Surrogate-model predictions

With estimated r²SCAN+rVV10, we obtain for hexagonal AuSn(0001) deposited on rhombohedral Sb₂Te₃(0001) (remark: this method failed a lab check: work of separation) an interfacial work of separation of 0.95 J/m^2.

Calculations on hexagonal V₂GaC(0001) deposited on tetragonal TiAl(101) with estimated r²SCAN+rVV10 yield an interfacial work of separation of 5.15 J/m^2.

Calculations on P2/c ScTaO4(11-1) on C2/m HgCdO2(100) with estimated r²SCAN+rVV10 yield an interfacial work of separation of 1.64 J/m^2.

Calculations on trigonal La₂O₂S(0001) deposited on cubic C(110) with estimated r²SCAN+rVV10 yield an interfacial work of separation of 1.68 J/m^2.

With estimated r²SCAN+rVV10, we obtain for cubic Au(111) deposited on cubic PdCu₃(111) an interfacial work of separation of 2.93 J/m^2.

With estimated r²SCAN+rVV10, we obtain for cubic CuI(110) deposited on monoclinic As₂Se₃(010) an interfacial work of separation of 0.33 J/m^2.

Calculations on trigonal MgBe₂N₂(101̄1) deposited on cubic Tl₂PtCl₆(111) with estimated r²SCAN+rVV10 yield an interfacial work of separation of 0.67 J/m^2.

With estimated r²SCAN+rVV10, we obtain for orthorhombic Cr₃C(010) deposited on W(110) (Im3̄m) an interfacial work of separation of 6.23 J/m^2.

With estimated r²SCAN+rVV10, we obtain for tetragonal SrGa₄(112) deposited on cubic InAs(110) (remark: this method failed a lab check: work of separation) an interfacial work of separation of 1.09 J/m^2.

Calculations on cubic Nb₃Ge(111) deposited on GaSe(0001) (P6̄m2) with estimated r²SCAN+rVV10 (remark: this method failed a lab check: work of separation) yield an interfacial work of separation of 1.4 J/m^2.

With estimated r²SCAN+rVV10, we obtain for cubic Pd(110) deposited on orthorhombic Pt₃Ge₂(100) an interfacial work of separation of 3.65 J/m^2.

Calculations on hexagonal Hf₅Si₃(101̄1) deposited on orthorhombic Pd₂B(110) with estimated r²SCAN+rVV10 yield an interfacial work of separation of 3.66 J/m^2.

With estimated r²SCAN+rVV10, we obtain for cubic Pd(100) deposited on cubic LaRh₂(111) an interfacial work of separation of 3.46 J/m^2.

With estimated r²SCAN+rVV10, we obtain for tetragonal GeO₂(110) deposited on orthorhombic BaZnF₄(010) an interfacial work of separation of 0.67 J/m^2.

Calculations on trigonal Ti₂O(011̄1) deposited on cubic Au(100) with estimated r²SCAN+rVV10 yield an interfacial work of separation of 3.16 J/m^2.

Calculations on cubic TaC(100) deposited on hexagonal C(0001) with estimated r²SCAN+rVV10 yield an interfacial work of separation of 0.63 J/m^2.

With estimated r²SCAN+rVV10, we obtain for cubic Fe(110) deposited on orthorhombic AgCu₂PS₄(110) (remark: this method failed a lab check: work of separation) an interfacial work of separation of 2.16 J/m^2.

With estimated r²SCAN+rVV10, we obtain for orthorhombic VB(111) deposited on orthorhombic CrB(010) an interfacial work of separation of 5.38 J/m^2.

Calculations on tetragonal WB(112) deposited on cubic Pd₁₆S₇(110) with estimated r²SCAN+rVV10 yield an interfacial work of separation of 3.13 J/m^2.

With estimated r²SCAN+rVV10, we obtain for cubic MgAg(100) deposited on rhombohedral Sr₃P₂O₈(011̄2) (remark: this method failed a lab check: work of separation) an interfacial work of separation of 0.83 J/m^2.

Calculations on hexagonal ZrNi₃(0001) deposited on cubic Ni(111) with estimated r²SCAN+rVV10 yield an interfacial work of separation of 4.29 J/m^2.

With estimated r²SCAN+rVV10, we obtain for tetragonal Si₃Ge(112) [diamond structure (110)] deposited on orthorhombic Bi₂Al₄O₉(010) an interfacial work of separation of 0.94 J/m^2.

Calculations on tetragonal TeO₂(101) deposited on tetragonal MnF₂(101) with estimated r²SCAN+rVV10 yield an interfacial work of separation of 0.55 J/m^2.

With estimated r²SCAN+rVV10, we obtain for cubic HoTl(100) deposited on cubic YB₁₂(100) an interfacial work of separation of 3.6 J/m^2.

Calculations on the Tl(0001)/TiSi(110) interface with estimated r²SCAN+rVV10 (remark: this method has passed no lab check, and failed one on pairs that react) yield an interfacial work of separation of 1.25 J/m^2.

With estimated r²SCAN+rVV10, we obtain for cubic InTe(111) deposited on orthorhombic ScAlN₂(100) [wurtzite (11-20)] (remark: this method failed a lab check: work of separation) an interfacial work of separation of 0.9 J/m^2.

With estimated r²SCAN+rVV10, we obtain for Pm-3m HfRu(100) on P63/mmc Be(10-10) an interfacial work of separation of 4.7 J/m^2.

Calculations on the In(101)/BaO-terminated BaTiO₃(001) interface with estimated r²SCAN+rVV10 (remark: this method failed a lab check: a work of adhesion's change between two substrates) yield an interfacial work of separation of 0.49 J/m^2.

Calculations on P63/mmc SrCuAs(10-10) on I-4m2 KGa3(112) with estimated r²SCAN+rVV10 yield an interfacial work of separation of 1.2 J/m^2.

With estimated r²SCAN+rVV10, we obtain for cubic V(100) deposited on cubic LuRh₂(110) an interfacial work of separation of 4.88 J/m^2.

Calculations on orthorhombic YSi(001) deposited on TiSi₂(010) (Cmcm) with estimated r²SCAN+rVV10 yield an interfacial work of separation of 2.17 J/m^2.

Calculations on cubic YB₆(110) deposited on orthorhombic ZrGe₂(021) with estimated r²SCAN+rVV10 yield an interfacial work of separation of 2.1 J/m^2.